Approximate values: calculated results with some random noise added.

In this work, the φ_Bp for the Y₃Si₅/AlGaSb₂(110) interface (remark: this method failed a lab check: a barrier's change between two contacts on one III–V crystal; this method failed a lab check: a barrier's change between two nitrides or other such compounds on Si or Ge) at the approximate r2SCAN with HSE06 band edges level is about 0.53 eV.
Entry for Cu₃Au(111) on SnO₂(101) (remark: this method failed a lab check: a work of adhesion's change between two substrates): approximate r2SCAN+rVV10 work of separation = 1.3 J m-2.
For reference, the approximate HSE06 three-dimensional migration energy for Taᵢ diffusion in Y₃Al₅O₁₂ (Ia3̄d, #230, garnet, q = +5) (remark: In r2SCAN a form with the displaced host atom further from the guest, or the host further rearranged, lies up to 0.5 eV below the lowest compact form) is about 1.64 eV.
Note on Zrᵢ diffusion in MoS₂ (P6₃/mmc, #194, bulk 2H, q = 0) (remark: In r2SCAN a form with the displaced host atom further from the guest, or the host further rearranged, lies up to 0.3 eV below the lowest compact form): upper bound for the barrier height of long-range 3-D migration with approximate r2SCAN is 2.5 eV.
